Estimated by a model fitted to DFT

Formula; Method; Remark; Interface separation energy [J/m²]
hexagonal Cr2AlC(0001) on a cubic CaO(100) substrate; surrogate r2SCAN+rVV10; this method failed a lab check: work of separation; 1.1
hexagonal Os(0001) on a cubic PdAs2(111) substrate; surrogate r2SCAN+rVV10; -; 3.6